Machine-learning estimates, not calculations

{"formula": "tetragonal W5Si3(101)/hexagonal Hf(0001)", "xc": "ML-r2SCAN+rVV10", "work of separation W_sep [J m-2]": 4.6}
{"formula": "tetragonal Mo2B(101)/rhombohedral NaScO2(10-14)", "xc": "ML-r2SCAN+rVV10", "remark": "this method failed a lab check: work of separation", "work of separation W_sep [J m-2]": 1.11}
{"formula": "W(100) [Im-3m]/cubic BaMoO3(100)", "xc": "ML-r2SCAN+rVV10", "work of separation W_sep [J m-2]": 3.63}
{"formula": "orthorhombic YGe(001)/orthorhombic Cu3Al(001)", "xc": "ML-r2SCAN+rVV10", "work of separation W_sep [J m-2]": 2.11}
{"formula": "cubic Na(110)/hexagonal Hf(10-10)", "xc": "ML-r2SCAN+rVV10", "work of separation W_sep [J m-2]": 1.2}
{"formula": "tetragonal NbAs(001)/cubic HoTl(100)", "xc": "ML-r2SCAN+rVV10", "work of separation W_sep [J m-2]": 3.64}
{"formula": "tetragonal TaO2(110)/cubic Si(100)", "xc": "ML-r2SCAN+rVV10", "remark": "this method failed a lab check: work of separation", "work of separation W_sep [J m-2]": 1.88}
{"formula": "rhombohedral NaErS2(10-14)/orthorhombic SrBi2Ta2O9(100)", "xc": "ML-r2SCAN+rVV10", "work of separation W_sep [J m-2]": 1.1}
{"formula": "cubic YMg(110)/tetragonal Pd4S(100)", "xc": "ML-r2SCAN+rVV10", "work of separation W_sep [J m-2]": 4.07}
{"formula": "F-43m GaN(100) on P42/mnm MgTa2O6(100)", "xc": "ML-r2SCAN+rVV10", "work of separation W_sep [J m-2]": 3.26}
{"formula": "W(110) [Im-3m]/cubic ScNiBi(110)", "xc": "ML-r2SCAN+rVV10", "remark": "this method failed a lab check: work of separation", "work of separation W_sep [J m-2]": 3.57}
{"formula": "Pm-3m FeNi3(111) on Im-3m Cs(111)", "xc": "ML-r2SCAN+rVV10", "work of separation W_sep [J m-2]": 0.9}
{"formula": "cubic ZnTe(100)/cubic SrTiO3(100)", "xc": "ML-r2SCAN+rVV10", "work of separation W_sep [J m-2]": 0.71}
{"formula": "P63/mmc V2AlC(0001) on R-3m RbTbSe2(11-20)", "xc": "ML-r2SCAN+rVV10", "remark": "this method failed a lab check: work of separation", "work of separation W_sep [J m-2]": 1.83}
{"formula": "cubic Na2Te(111)/orthorhombic BaI2(001)", "xc": "ML-r2SCAN+rVV10", "work of separation W_sep [J m-2]": 0.38}
{"formula": "monoclinic Gd3BiO3(100)/tetragonal AlInP2(100) [zincblende (110)]", "xc": "ML-r2SCAN+rVV10", "work of separation W_sep [J m-2]": 1.5}
{"formula": "I-4 Cu2ZnSnSe4(100) on Fm-3m NiO(100)", "xc": "ML-r2SCAN+rVV10", "work of separation W_sep [J m-2]": 0.63}
{"formula": "P4/mbm Mo3B2(100) on I4/mcm Cr5B3(112)", "xc": "ML-r2SCAN+rVV10", "work of separation W_sep [J m-2]": 5.63}
{"formula": "orthorhombic Pt2Ge3(201)/trigonal Zr5Te6(11-20)", "xc": "ML-r2SCAN+rVV10", "work of separation W_sep [J m-2]": 1.89}
{"formula": "trigonal PtSe2(0001)/cubic Ca3BiN(110)", "xc": "ML-r2SCAN+rVV10", "remark": "this method failed a lab check: work of separation", "work of separation W_sep [J m-2]": 0.83}
{"formula": "cubic ScNi2(100)/cubic SrTe(100)", "xc": "ML-r2SCAN+rVV10", "remark": "this method failed a lab check: work of separation", "work of separation W_sep [J m-2]": 1.43}
{"formula": "cubic ErMg(110)/cubic RuSi(110)", "xc": "ML-r2SCAN+rVV10", "remark": "this method failed a lab check: work of separation", "work of separation W_sep [J m-2]": 3.39}
{"formula": "trigonal TiSe2(0001)/hexagonal LaSeF(10-12)", "xc": "ML-r2SCAN+rVV10", "remark": "this method failed a lab check: work of separation", "work of separation W_sep [J m-2]": 0.48}
{"formula": "orthorhombic CsO(010)/rhombohedral Ga2O3(0001)", "xc": "ML-r2SCAN+rVV10", "work of separation W_sep [J m-2]": 1.18}